Surrogate-model predictions

Si-I, pair made of substitutional antimony and manganese in an interstitial position (Sb_Si–Mn_i)
functional: surrogate HSE06 hybrid DFT
binding energy (positive means attraction) for (Sb_Si-Mn_i)^2+ from Sb_Si^+ + Mn_i^+: -0.22 eV